# Output of a DFT surrogate for materials that may not exist

1. SrMoO4 (001)–Cd (0001) interface: ML-r2SCAN+rVV10 with HSE06 band edges n-SBH 0.78 eV
2. CuMg30SnO32 [P4/mmm], (111) surface: ML-r2SCAN+U surface energy γ 1.38 J m-2